# Neural-network predictions for known or invented materials (not first-principles results)

ML-HSE06 predicts that Mg on Sc's site in K8Sc3P9 (Fm-3m) (remark: further charges may be stable) has a (0/-) defect level above the top of the valence band of 0.5 eV. ML-HSE06 + SOC gives In0.8125Ga0.1875As/GaAs0.875P0.125 on GaAs(001) (remark: this method failed a lab check) a CBO (GaAs$_{0.875}$P$_{0.125}$ − In$_{0.8125}$Ga$_{0.1875}$As) of 0.6 eV. ML-r2SCAN predicts that crystalline Zr$_{3}$Sc/amorphous ZrO$_{2}$ (remark: a learned potential made the glass; this method failed a lab check) has a Φ$_{m}$,eff of 3.5 eV. ML-r2SCAN predicts that a V$_\text{B}$ center in BeAl$_{2}$B$_{28}$ (#1) (remark: further charges may be stable) has a (0/-) defect level above the top of the valence band of 1.0 eV. ML-r2SCAN+rVV10 predicts that RbHfNSF6 (P3m1) has a shear modulus G of 10 GPa. ML-r2SCAN predicts that Co4C (Pm-3m) has an orientation-averaged linear expansion coefficient α(300 K) of 10 ×10⁻⁶ K⁻¹. ML-HSE06 gives YScBr6 (C2) an estimated band gap of 4.3 eV. ML-r2SCAN predicts that amorphous Ge$_{16}$Sb$_{84}$ (remark: a learned potential made the glass) has a total dielectric constant (electronic + ionic) of 33. ML-r2SCAN predicts that BaTePbSO4 (C222) (at 300 K) has a lattice thermal conductivity κ$_{pure}$ of isotopically pure material of 0.8 W/(m K). ML-r2SCANh gives RuAsTe (P21) a static dielectric constant ε$_{0}$ of 24. ML-rev-vdW-DF2 gives the Ni$_{2}$FeTe$_{4}$ (131) surface (#12) a surface energy per unit area of 0.4 J/m^2. ML-HSE06 + SOC predicts that Si0.625Ge0.375/Si0.75Ge0.25 on Si0.5Ge0.5(001) (remark: this method failed a lab check) has a CBO (Si$_{0.75}$Ge$_{0.25}$ − Si$_{0.625}$Ge$_{0.375}$) of -0.1 eV. ML-r2SCAN+rVV10 with HSE06 band edges predicts that Fe(110) on Si3N4(0001) (β-silicon nitride structure) has a Schottky barrier Φ$_{n}$ of 3.6 eV. ML-HSEsol predicts that SrSb$_{2}$Te$_{4}$ (#122) has an estimated band gap of 1.0 eV. ML-r2SCAN with HSE06's shift predicts that amorphous 44.4TiO$_{2}$·38.6ZrO$_{2}$·17B$_{2}$O$_{3}$ (remark: a learned potential made the glass; this method failed a lab check) has an estimated Tauc optical gap of 4.3 eV. ML-r2SCAN+rVV10 gives amorphous La$_{0.95}$Al$_{0.05}$O$_{1.186}$N$_{0.209}$ (remark: a learned potential made the glass) a Young's modulus of 74 GPa. ML-r2SCAN gives a V$_\text{Zn}^{×}$ center in Mo$_{3}$PtZn$_{3}$ (#63) (Zn-rich) an E$_{f}$ of 1.6 eV. ML-r2SCAN predicts that KTmO$_{2}$ (#166) has a formation energy per atom of -3.1 eV/atom. ML-r2SCAN predicts that amorphous SiO2/HfO2 with an oxide layer of 50% Mo and 50% Th (remark: a learned potential made the glass; this method failed a lab check; the HfO2 is largely crystalline) has a ΔV$_{T}$ of -0.27 V. ML-r2SCAN+rVV10 predicts that the SnS$_{2}$ (100) surface (#14) has an ionization potential (IP) of 6.8 eV. ML-r2SCAN gives the Co$_{7}$H (0001) surface (#166) an electron work function of 4.9 eV. an ML model of the study of a defect (r2SCAN+rVV10, against HSE06's band edges, with one trapped carrier's self-interaction removed) predicts that an Au$_\text{Pb}$ center in Pb$_{26}$BeS$_{27}$ (#160) (remark: further charges may be stable) has a defect formation energy at mid-gap under the most favorable growth conditions of 0.3 eV. ML-r2SCAN+rVV10 with HSE06 band edges gives a film of Pd(111) on MgF$_{2}$(101) a Schottky barrier Φ$_{n}$ of 3.9 eV. ML-r2SCAN gives amorphous SiO2/HfO2 with an oxide layer of 75% Al and 25% Rb (remark: a learned potential made the glass; this method failed a lab check; the HfO2 is largely crystalline) a ΔV$_{T}$ of -0.57 V.